Rough figures, taken from calculations and perturbed at random

crystal  symmetry  case  theory  remark  result
monoclinic HfO2  P21/c  N_O substitution paired with interstitial fluorine  approximate HSE06  N_O–F_i(+3) can rearrange into a lower defect; the host may rearrange around N_O–F_i(+3); N_O–F_i(+2) can rearrange into a lower defect; the host may rearrange around N_O–F_i(+2); N_O–F_i can rearrange into a lower defect  ε(+3/+2) measured down from the conduction band edge 4.46 eV
β-Si3N4  -  P on Si's site next to a vacancy of Si  approximate HSE06  P_Si–v_Si(-5) may not be converged; P_Si–v_Si can rearrange into a lower defect  depth of the -3/-5 level below the CBM -0.3 eV
sapphire (Al2O3)  -  complex of Si at an Al site and Zn replacing an Al atom  approximate HSE06  some electrons of Si_Al–Zn_Al(-4) may be the host's own; Si_Al–Zn_Al(-4) may not be converged  transition level below conduction band (-2/-4) -0.5 eV
rock-salt MgO  -  empty O lattice site immediately neighbouring the Sc-on-Mg substitution  approximate HSE06  -  transition level below conduction band (+3/+2) 4.53 eV